Estimated by a model fitted to DFT

formula  symmetry  system  functional  remark  result
3C-carborundum  F-43m  phosphorus hopping between interstitial positions, +1 charge state  estimated DFT-r2SCAN  -  migration barrier 1.94 eV
monoclinic HfO2  P21/c  Br on O's site next to Y on Hf's site  estimated DFT-HSE06  shallow levels aren't counted  transition level above valence band (-1/-2) 5.41 eV
wurtzite gallium mononitride  -  (Fe_Ga + Si_N) complex  surrogate DFT-HSE06  shallow levels aren't counted  transition level below conduction band (+4/+3) 2.86 eV
wurtzite aluminium nitride  -  (C_Al + Vac_Al) complex  surrogate DFT-HSE06  shallow levels aren't counted  transition level above valence band (0/-1) 2.24 eV
beta-gallium sesquioxide  -  (Ag_Ga + S_O) complex  ML-DFT-HSE06  shallow levels aren't counted  transition level above valence band (+2/0) 2 eV
tetragonal rutile tin(IV) oxide  -  (Sb_Sn + Feᵢ) complex  estimated DFT-HSE06  -  binding energy (positive if they attract) (Sb_Sn(+1) + Fe_i(+1) → Sb_Sn–Fe_i(+2)) -0.43 eV
diamond cubic elemental silicon  Fd-3m  (S_Si + Naᵢ) complex  surrogate DFT-HSE06  shallow levels aren't counted  transition level above valence band (+2/+1) 0.09 eV
θ-Al2O3  C2/m  interstitial H next to interstitial Li  ML-estimated DFT-HSE06  -  binding energy (positive if they attract) (between neutral defects) 4.25 eV